{"formula": "Mg2Er on AlN(10-10)", "xc": "ML-r²SCAN with HSE06 band edges", "remark": "this method failed a lab check; 4f levels left out", "Schottky barrier height for electrons [eV]": 2.46}
{"formula": "tetragonal Ru2AuGa3", "sg": "P4/mmm", "xc": "ML-DFT-r2SCAN", "intraband plasma frequency [eV]": 5.00}
{"formula": "BaZrF6", "sg": "R-3m", "xc": "ML-DFT-r2SCAN", "conduction-band effective mass [m_0]": 7.5}
{"formula": "triclinic MgBeO2", "sg": "P-1", "case": "point defect O_{i}, in the growth that favours it most", "xc": "ML-r²SCAN with HSE06 band edges", "remark": "further charges may be stable", "formation energy for EF in the middle of the band gap [eV]": 2.07}
{"formula": "1L-WSSe (Se side down) contacted by Tl(10-10)", "xc": "ML-r²SCAN+rVV10", "unrelaxed work of adhesion [J/m2]": 0.37}
{"formula": "Sr6Sb3P", "sg": "P21/c", "xc": "ML-r²SCAN+rVV10", "conduction-band effective mass [m_0]": 0.219}
{"formula": "AlGaSb2(001) contacted by OsB2", "xc": "ML-r²SCAN with HSE06 band edges", "remark": "this method failed a lab check", "Schottky barrier height for electrons [eV]": 0.38}
{"formula": "monoclinic Ba5Ti12V6Pb10", "sg": "C2/m", "xc": "ML-DFT-r2SCAN", "bulk modulus [GPa]": 50.8}